Learned estimates of DFT results (not calculations).

- In31AsO48 (R3), (3-1-21) surface: ML-DFT (r2SCAN) ionization potential 5.53 eV
- B6 Fe12 Lu1 (R-3m): ML-DFT (PBEsol) ρ(300 K) 44.1 μΩ-cm
- Ba3 Ca12 Sr1(001) surface (P4/mmm): ML-DFT (r2SCAN) specific surface energy 0.39 J m⁻²
- amorphous Bi52La35Sr13 oxynitride with 49% N: ML-DFT (r2SCAN) (remark: a learned potential made the glass) static dielectric constant 23.8
- Mn2 Sc8 Se7 Te7 (Pmm2): ML-DFT (r2SCAN) r2SCAN electronic dielectric constant 10.0
- CdGaPS (R3m), O on P's site: ML-DD-RSH-CAM (remark: further charges may be stable) charge-state transition level (0/-) referenced to the VBM 1.93 eV
- YBiMg2O6 (R3): ML-GW (G₀W₀@HSE06) estimated E_g 4.37 eV
- Au1 B16 Bi8 O48 Sc7 (P-1): ML-DD-RSH-CAM with spin-orbit coupling estimated E_g 3.55 eV
- I-42m Cu2CdSnS4(001) on an I4_1/amd TiO2(101) substrate: ML-r2SCAN+rVV10 (remark: this method failed a lab check) work per unit area to separate the interface into two free surfaces 0.45 J m⁻²
- Co1 Mn2 O8 V1(100) surface (I4_1md): ML-r2SCAN+rVV10 specific surface energy 1.28 J m⁻²
- Y2O2S (I-4), (120) surface, from the bulk band edges: ML-DFT (r2SCAN) ionization potential 5.46 eV
- crystalline Ir3CdN4 on amorphous ZrO2 with 2 O/nm² between them: ML-DFT (r2SCAN) (remark: a learned potential made the glass) work of separation W_sep without relaxation 2.73 J m⁻²
- interface of CaSnO3 with Pb0.5Ba0.5TiO3 (substrate: K0.5Ag0.5Ta0.25Nb0.75O3(001)): an ML model of a dielectric-dependent hybrid+SOC (remark: this method failed a lab check) hole barrier from CaSnO3 into Ba0.5Pb0.5TiO3 -1.73 eV
- Au1 Ba1 Pt3 Sr8(10-10) surface (P6_3/mmc): an ML model of the study of adsorption in HSE06 (starting from r2SCAN's structures) HSE06 adsorption energy of CO -1.02 eV
- Ga25AlO39 (R3): ML-r2SCAN+U estimated E_g 3.44 eV
- amorphous W68P32: ML-DFT (r2SCAN) (remark: a learned potential made the glass) mass per unit volume 14.87 g/cm3
- Be13 Cu2 Te14 (Pm): ML-r2SCAN+rVV10 effective mass of electrons 0.48 m0
- P-62m Pd2Si(10-10) on I-42m Ag2BaGeS4(001): ML-r2SCAN+rVV10 with HSE06 band edges (remark: this method failed a lab check) n-type barrier height 0.80 eV
- Mg1 Si2 Sr1 (Pnma): ML-DFT (r2SCAN) ρ(300 K) 50 μΩ-cm
- Bi1 La3 O10 P3 Ru5 (Pmma): ML-DFT (r2SCAN) E_f -2.14 eV/atom
- CrSi on AlGaN2(0001): ML-r2SCAN with HSE06 band edges (remark: this method failed a lab check) n-type barrier height 1.75 eV
- Ti-terminated Ti2GaC(0001)/Ni(111) interface: ML-r2SCAN+rVV10 (remark: this method failed a lab check) reversible work per unit area to separate the interface into two free surfaces 5.36 J m⁻²
- In1 P8 Rb4 S28 Sc3 (C2): ML-HSEsol estimated E_g 3.14 eV
- interface of GaSb0.9375As0.0625 with Al0.9375In0.0625P (substrate: AlAs0.0625P0.9375(001)): ML-HSE06+SOC (remark: this method failed a lab check) electron barrier from GaAs0.0625Sb0.9375 into In0.0625Al0.9375P -0.14 eV
- Hf1 O8 Sn6 (R-3): ML-DFT (r2SCAN) hole effective mass 0.99 m0
- Cd1 Cr4 Cu1 S8 (F-43m): ML-hybrid DFT (HSE06) estimated E_g 0.00 eV
- Cs1 Ge1 Li1 O9 Si3 (P6_3/m): ML-DFT (r2SCAN) ion-clamped dielectric constant 2.74
- Sr2PtGe3 (Fmmm), (211) surface: ML-DFT (r2SCAN) specific surface energy 0.82 J m⁻²
- Cu2 O1 (Pn-3m), point defect F_O, growth conditions giving the lowest defect formation energy: ML-r2SCAN with HSE06 band edges (remark: further charges may be stable) formation energy with the Fermi level at midgap 1.26 eV
- F4 Fe1 Nb1 O2 (P2_1): ML-r2SCAN+U (remark: without LO-TO splitting) highest-frequency Γ mode without LO–TO splitting 897 cm⁻¹
- C4 V1 W3 (P6_3/mmc): ML-DFT (r2SCAN) bulk modulus B_0 367 GPa
- Pt1 Ru4 Ta6 Zn1 (P4_2/mnm): ML-DFT (r2SCAN) bare plasma frequency ω_pl 3.15 eV